Machine-learning estimates (not calculations).

Lu1 O4 Tm1 (space group Cm) was studied in ML-HSE06 hybrid DFT (remark: 4f levels left out), where its estimated band gap equals 5.98 eV.